Values estimated by a neural network for possibly hypothetical materials

amorphous SiO2–Al2O3–B2O3 (68.4 mol% SiO2, 17.1 mol% Al2O3, 14.5 mol% B2O3); ML-r2SCAN+rVV10 (remark: a learned potential made the glass); formation energy relative to the pure elements: -2.90 eV/atom
amorphous Hf50Lu38Al12 oxynitride with 44% N; ML-r2SCAN+rVV10 (remark: a learned potential made the glass); formation energy relative to the pure elements: -2.77 eV/atom
amorphous C43H14Si43 (mass density 2.383 g cm⁻³); ML-r2SCAN+rVV10 (remark: a learned potential made the glass); formation energy relative to the pure elements: 0.17 eV/atom
amorphous ZrO2-TiO2 (molar ratio 76:24); ML-r2SCAN+rVV10 (remark: a learned potential made the glass); formation energy relative to the pure elements: -3.59 eV/atom
amorphous C30Si70 (mass density 2.505 g cm⁻³); ML-r2SCAN+rVV10 (remark: a learned potential made the glass); formation energy relative to the pure elements: 0.26 eV/atom
amorphous La18C63N19 (at.%, mass density 2.683 g cm⁻³); ML-r2SCAN+rVV10 (remark: a learned potential made the glass); formation energy relative to the pure elements: -0.35 eV/atom
amorphous Nb0.53Si0.47O2.07N0.13; ML-r2SCAN+rVV10 (remark: a learned potential made the glass); formation energy relative to the pure elements: -2.77 eV/atom
amorphous SnO2–ZnO–GeO2–Ga2O3 (47.6 mol% SnO2, 36 mol% ZnO, 10.6 mol% GeO2, 5.8 mol% Ga2O3); ML-r2SCAN+rVV10 (remark: a learned potential made the glass); formation energy relative to the pure elements: -1.73 eV/atom